Predictions of a model fitted to DFT for real and hypothetical materials

ML-DFT-r2SCAN run on melt-quenched amorphous Si₀.₇₃Y₀.₂₇OxNy (N/(N+O) = 0.32) (remark: a learned potential made the glass) finished: formation energy = -2.49 eV/atom
ML-DFT-r2SCAN run on melt-quenched amorphous Sc₀.₅Te₀.₃₂Y₀.₁₈O₁.₆₆ (remark: a learned potential made the glass) finished: formation energy = -2.76 eV/atom